Machine-learning estimates, not calculations

* tetragonal CuBSe₂ (101) covered by cubic ScS (100): estimated r2SCAN+rVV10 (remark: this method failed a lab check: work of separation) W_sep 0.66 J/m^2
* Pmmn Ag3Sn(001) on R-3m GeSb2Te4(0001): estimated r2SCAN+rVV10 (remark: this method failed a lab check: work of separation) W_sep 0.5 J/m^2